# ML estimates for possibly hypothetical materials (not simulated directly)

ML-HSE06 predicts that a (010)-oriented surface of ZrV3O9 in Cc (from the bulk band edges) has an ionization energy of 7.66 eV.
ML-r2SCAN+rVV10 predicts that a (01-12)-oriented surface of In2Ga2HgAs2P2S in R3m (from the bulk band edges) has an ionization energy of 5.17 eV.
ML-HSE06 predicts that a (11-1)-oriented surface of CaPS3 in P2_1/m (from the bulk band edges) has an ionization energy of 6.62 eV.
ML-r2SCAN+U gives a (100)-oriented surface of VBiGeO6 in P4_2nm (from the bulk band edges) an ionization energy of 7.16 eV.
ML-HSE06 predicts that a (010)-oriented surface of NbVF10 in P-1 (from the bulk band edges) has an ionization energy of 11.51 eV.
ML-HSE06 predicts that a (010)-oriented surface of NaGaCl2F2 in Cmcm (from the bulk band edges) has an ionization energy of 8.80 eV.
ML-HSE06 gives a (101)-oriented surface of Ba3Ga2O6 in I4/mmm (from the bulk band edges) an ionization energy of 5.00 eV.
ML-r²SCAN predicts that a (100)-oriented surface of GdZr6MoO16 in C2 (from the bulk band edges) has an ionization energy of 4.54 eV.
ML-HSE06 gives the (001) surface of KSrNbVO6 in Fddd (from the bulk band edges) an ionization energy of 4.41 eV.
ML-HSE06 predicts that a (010)-oriented surface of Ca2InVN4 in Pmn2_1 (from the bulk band edges) has an ionization energy of 3.80 eV.
ML-HSE06 predicts that a (10-1)-oriented surface of SrAg3F6 in P2_1/c (from the bulk band edges) has an ionization energy of 7.17 eV.
ML-HSE06 predicts that the (010) surface of Ba2InAsSe5 in Cmc21 (from the bulk band edges) has an ionization energy of 5.90 eV.
ML-HSE06 predicts that a (101)-oriented surface of Ca2ZrF8 in I-42m (from the bulk band edges) has an ionization energy of 10.23 eV.
ML-HSE06 predicts that a (21-30)-oriented surface of BeAl10O16 in P6_3mc (from the bulk band edges) has an ionization energy of 8.29 eV.
ML-HSE06 predicts that a (110)-oriented surface of KZnSnAs2 in P-1 (from the bulk band edges) has an ionization energy of 3.95 eV.
ML-r²SCAN predicts that the (010) surface of Ag2GeS3 in Cmc21 (from the bulk band edges) has an ionization energy of 5.79 eV.
ML-r²SCAN predicts that a (100)-oriented surface of Li2Ag4Nb6O18·2H2O in P-1 (from the bulk band edges) has an ionization energy of 5.73 eV.
ML-r²SCAN gives a (10-1)-oriented surface of Sr3Ca6Ta2SiO15 in P2_1/m (from the bulk band edges) an ionization energy of 2.48 eV.
ML-HSE06 predicts that the (001) surface of Ba5As4 in Cmce (from the bulk band edges) has an ionization energy of 2.11 eV.
ML-r²SCAN gives a (111)-oriented surface of Ba2ScTaO6 in C2/m (from the bulk band edges) an ionization energy of 5.58 eV.
ML-r²SCAN gives the (10-11) surface of Ba7H12At2 in P-6 (from the bulk band edges) an ionization energy of 4.57 eV.
ML-r²SCAN gives a (131)-oriented surface of Cs3GaO3 in C2/m (from the bulk band edges) an ionization energy of 3.07 eV.
ML-HSE06 gives a (001)-oriented surface of AgCd2GaS4 in I-42m (from the bulk band edges) an ionization energy of 6.02 eV.
ML-r²SCAN predicts that a (11-1)-oriented surface of NaRaAs in P2 (from the bulk band edges) has an ionization energy of 2.60 eV.